BaAgScS3 [P21/m]; ML-r2SCAN; polaron binding energy E$_{pol}$ (electron) 58 meV